## MoO2(010) (P2_1/c)/LaVO4(010) (P2_1/c), fit 2
ML-r2SCAN+rVV10 results
remark: this method failed a lab check
work of separation: 1.00 J/m²

## CoPt(001) (P4/mmm)/SnS2(0001) (P-3m1)
ML-r2SCAN+rVV10 results
remark: this method failed a lab check
work of separation: 2.41 J/m²